These calculated values have been blurred a little, so none is exact

crystal	symmetry	system	theory	remark	result
zinc-blende GaAs	F-43m	one Zn atom in place of a host Ga atom paired with one As atom in place of a host Ga atom at nearest-neighbour distance	approximate HSE06	-	binding energy evaluated at the conduction band's bottom -0.15 eV
zinc-blende InP	F-43m	substitutional C on the P sublattice paired with substitutional Cd on the In sublattice	approximate HSE06	C_P–Cd_In can rearrange into a lower defect	binding energy (positive if they attract) (Fermi level at the conduction band's bottom) -0.85 eV
4H-SiC	P63mc	Cl substituting for C beside a B_Si substitution	approximate HSE06	-	binding energy of the +1 complex 2.28 eV
monoclinic HfO2	P21/c	nearest-neighbor pair of an extra, interstitial H atom and an Al_Hf substitution	approximate HSE06	-	binding energy at E_F = the conduction band's bottom 0.04 eV
wurtzite GaN	-	Fe_Ga-In_Ga pair	approximate HSE06	-	binding energy for Fe_Ga(0) + In_Ga(0) → Fe_Ga–In_Ga(0) 0.54 eV
monoclinic ZrO2	P21/c	Ta_Zr-O_i complex	approximate HSE06	-	binding energy (positive if they attract) (between neutral defects) 1.18 eV
bixbyite In2O3	-	vacancy on the In site beside Zn on the In site	approximate HSE06	the host may rearrange around Zn_In–v_In(0); the host may rearrange around v_In(+1)	binding energy of the complex formed via Zn_In(-1) + v_In(+1) → Zn_In–v_In(0) 1.36 eV
wurtzite AlN	-	zirconium in place of one aluminum atom beside oxygen at a nitrogen site	approximate HSE06	-	binding energy (Fermi level at the valence band's top) -0.5 eV
sphalerite ZnTe	-	first-neighbour pair formed by the Te monovacancy and substitutional P on the Te site	approximate HSE06	P_Te–v_Te can rearrange into a lower defect; v_Te can rearrange into a lower defect	charge-neutral pair binding energy 0.78 eV
In0.5Ga0.5As, with In and Ga in alternate (001) planes (the real alloy is mostly random)	-	S on the As sublattice paired with the V_As defect at nearest-neighbour distance	approximate HSE06	-	binding energy for E_F pinned at the conduction band's bottom -0.04 eV
B4 ZnO	-	N replacing an O atom paired with S on the O site	approximate HSE06	N_O–S_O can rearrange into a lower defect	fixed-charge binding energy (q = +1) 0.42 eV
α-quartz SiO2	-	nearest-neighbor pair of Zr on the Si site and a C atom occupying an O site	approximate HSE06	C_O–Zr_Si(+4) has rearranged away from the named sites; C_O–Zr_Si(+4) may not be converged; the host may rearrange around C_O–Zr_Si(+4); a lower state of C_O–Zr_Si(+4) may be missing	binding energy when E_F lies at the valence band's top 2.27 eV
β-Ga2O3	-	Ti replacing a Ga atom beside N replacing an O atom	approximate HSE06	-	binding energy for E_F pinned at the conduction band's bottom -0.21 eV
HfZrO4	Pc	nearest-neighbor pair of W replacing a Hf atom and Al replacing a Zr atom, an ordered alloy	approximate HSE06	-	association energy for Al_Zr(0) + W_Hf(+2) → Al_Zr–W_Hf(+2) 0.61 eV
Si-I	-	interstitial N immediately neighbouring the Sn-on-Si substitution	approximate HSE06	-	binding energy in the neutral charge state 0.22 eV
zinc-blende GaSb	F-43m	Te on the Sb sublattice and Si at a site normally held by Sb on neighbouring sites	approximate HSE06	-	binding energy with the Fermi level at mid-gap 0.42 eV
θ-Al2O3	-	nearest-neighbour configuration of the F-on-O substitution and a vacant Al site	approximate HSE06	v_Al(-3) may not be converged	binding energy evaluated at the conduction band's bottom 1.79 eV
diamond-cubic Ge	Fd-3m	nearest-neighbour pair of one Bi atom in place of a host Ge atom and a single S atom replacing Ge	approximate HSE06	a level of Bi_Ge–S_Ge(0) may be missing	binding energy, neutral complex from neutral partners 1.01 eV
InGaZnO4	P2/m	Ga vacancy with Zn at a site normally held by Ga as its nearest neighbour, an ordered alloy	approximate HSE06	the host may rearrange around Zn_Ga–v_Ga(0); the host may rearrange around v_Ga(0); v_Ga can rearrange into a lower defect	neutral-state association energy 1.15 eV
diamond	-	nearest-neighbour pair of the B_C substitutional defect and Si substituting for C	approximate HSE06	-	binding energy of the neutral pair 0.13 eV
bixbyite Y2O3	-	first-neighbour pair formed by the Al_Y substitutional defect and Zr occupying one Y site	approximate HSE06	-	binding energy (positive if they attract) (Al_Y(-1) + Zr_Y(0) → Al_Y–Zr_Y(-1)) 0.52 eV
β-Si3N4	-	Mg atom occupying a Si site paired with a Si atom occupying a N site	approximate HSE06	-	complex binding energy with E_F at the conduction band's bottom -1.24 eV
sinoite (Si2N2O)	-	F-on-O substitution in the first coordination shell of a single N atom replacing O	approximate HSE06	the host may rearrange around F_O(0)	binding energy of the neutral pair 2.8 eV
hafnon, HfSiO4	-	substitutional N on the O site with an interstitial H atom as its nearest neighbour	approximate HSE06	N_O–H_i(+6) may not be converged; the host may rearrange around N_O–H_i(+6); N_O(+5) may not be converged; the host may rearrange around N_O(+5)	binding energy of the pair in charge state +6 -0.87 eV